monoclinic RuRh₂Pt₆ (C2/m, #12) was studied in ML-r²SCAN, where its volume-normalised absorption cross-section of a small spherical particle in water over 400–700 nm equals 8.22 μm²/μm³.
Within ML-r²SCAN, Rh4Sn3As (R3) is found to have a volume-normalised absorption cross-section of a small spherical particle in water over 400–700 nm of 12.4 μm²/μm³.
Within ML-r²SCAN, tetragonal Pt₃Cu₂Al (P4/mmm, #123) is found to have a volume-normalised absorption cross-section of a small spherical particle in water over 400–700 nm of 18.0 μm²/μm³.
hexagonal CaAgAs (P6̄m2, #187) was studied in ML-r²SCAN, where its volume-normalised absorption cross-section of a small spherical particle in water over 400–700 nm equals 7.18 μm²/μm³.
Within ML-r²SCAN, orthorhombic Sc₂TiNbCr₂Rh₂ (Pmmm, #47) is found to have a volume-normalised absorption cross-section of a small spherical particle in water over 400–700 nm of 12.1 μm²/μm³.
Within ML-r²SCAN, tetragonal Ca₈Sc₂Ge₅SbRh₆ (P4̄m2, #115) is found to have a volume-normalised absorption cross-section of a small spherical particle in water over 400–700 nm of 18.2 μm²/μm³.
Within ML-r²SCAN, tetragonal Mn₄FeCu₅ (P4/mmm, #123) is found to have a volume-normalised absorption cross-section of a small spherical particle in water over 400–700 nm of 18.6 μm²/μm³.
LaRh2Ga5 (Immm) was studied in ML-r²SCAN, where its volume-normalised absorption cross-section of a small spherical particle in water over 400–700 nm equals 18.2 μm²/μm³.
Within ML-r²SCAN, ScCu3F2 (P6/mmm) is found to have a volume-normalised absorption cross-section of a small spherical particle in water over 400–700 nm of 27.2 μm²/μm³.
cubic Tb₂ScAl₆ (Fm3̄m, #225) was studied in ML-r²SCAN, where its volume-normalised absorption cross-section of a small spherical particle in water over 400–700 nm equals 11.5 μm²/μm³.
monoclinic Pd₂Pt₃Ir (C2/m, #12) was studied in ML-r²SCAN, where its volume-normalised absorption cross-section of a small spherical particle in water over 400–700 nm equals 10.2 μm²/μm³.
monoclinic Ti₃Cr₉Te₂Ru₁₀ (P2₁/m, #11) was studied in ML-r²SCAN, where its volume-normalised absorption cross-section of a small spherical particle in water over 400–700 nm equals 8.05 μm²/μm³.
Within ML-r²SCAN, Ta4Ti10Ga7SnC3 (P-6m2) is found to have a volume-normalised absorption cross-section of a small spherical particle in water over 400–700 nm of 12.5 μm²/μm³.
orthorhombic TiTcB₂ (Pnma, #62) was studied in ML-r²SCAN, where its volume-normalised absorption cross-section of a small spherical particle in water over 400–700 nm equals 11.2 μm²/μm³.
Within ML-r²SCAN, orthorhombic ZrRh₂Sn (Pmmn, #59) is found to have a volume-normalised absorption cross-section of a small spherical particle in water over 400–700 nm of 10.5 μm²/μm³.
Within ML-r²SCAN, triclinic CaYGaGeIr₂ (P1̄, #2) is found to have a volume-normalised absorption cross-section of a small spherical particle in water over 400–700 nm of 16.7 μm²/μm³.
tetragonal LaPt₆Mg₄ (P4/mmm, #123) was studied in ML-r²SCAN, where its volume-normalised absorption cross-section of a small spherical particle in water over 400–700 nm equals 18.3 μm²/μm³.
Within ML-r²SCAN, trigonal SrTiNi₂Al₂ (P3̄m1, #164) is found to have a volume-normalised absorption cross-section of a small spherical particle in water over 400–700 nm of 17.5 μm²/μm³.
Within ML-r²SCAN, orthorhombic Zr₁₂Fe₂Ag₉Ir₆Pd₃ (Pmm2, #25) is found to have a volume-normalised absorption cross-section of a small spherical particle in water over 400–700 nm of 13.5 μm²/μm³.
orthorhombic Sc₃PtIn₂ (Cmmm, #65) was studied in ML-r²SCAN, where its volume-normalised absorption cross-section of a small spherical particle in water over 400–700 nm equals 16.5 μm²/μm³.
Within ML-r²SCAN, orthorhombic Hf₆Zn₂Bi₂RuPt (Imm2, #44) is found to have a volume-normalised absorption cross-section of a small spherical particle in water over 400–700 nm of 13.1 μm²/μm³.
Within ML-r²SCAN, orthorhombic KRu₂As₂ (Pmmn, #59) is found to have a volume-normalised absorption cross-section of a small spherical particle in water over 400–700 nm of 14.9 μm²/μm³.
Within ML-r²SCAN, tetragonal Pd₈Y₂S (P4/mmm, #123) is found to have a volume-normalised absorption cross-section of a small spherical particle in water over 400–700 nm of 13.4 μm²/μm³.
Within ML-r2SCAN+rVV10, monoclinic Bi₂AsP (Pm, #6) is found to have a volume-normalised absorption cross-section of a small spherical particle in water over 400–700 nm of 7.50 μm²/μm³.
Within ML-r²SCAN, tetragonal SrFeSiC (P4/nmm, #129) is found to have a volume-normalised absorption cross-section of a small spherical particle in water over 400–700 nm of 21.4 μm²/μm³.
Within ML-r²SCAN, tetragonal Ni₆In₂O (P4/mmm, #123) is found to have a volume-normalised absorption cross-section of a small spherical particle in water over 400–700 nm of 20.4 μm²/μm³.
Within ML-r²SCAN, Co2C2Te (C2/c) is found to have a volume-normalised absorption cross-section of a small spherical particle in water over 400–700 nm of 14.4 μm²/μm³.
In5Co5Sn8Ge12Bi5 (I4/mmm) was studied in ML-r²SCAN, where its volume-normalised absorption cross-section of a small spherical particle in water over 400–700 nm equals 8.90 μm²/μm³.
Within ML-r²SCAN, monoclinic Sc₃MnO (C2/m, #12) is found to have a volume-normalised absorption cross-section of a small spherical particle in water over 400–700 nm of 20.8 μm²/μm³.
Within ML-r²SCAN, hexagonal LaPdIn (P6̄2m, #189) is found to have a volume-normalised absorption cross-section of a small spherical particle in water over 400–700 nm of 18.8 μm²/μm³.
orthorhombic LaY₃Ge₂ (Pmc2₁, #26) was studied in ML-r²SCAN, where its volume-normalised absorption cross-section of a small spherical particle in water over 400–700 nm equals 15.8 μm²/μm³.
ScRuPdGa (F-43m) was studied in ML-r²SCAN, where its volume-normalised absorption cross-section of a small spherical particle in water over 400–700 nm equals 14.3 μm²/μm³.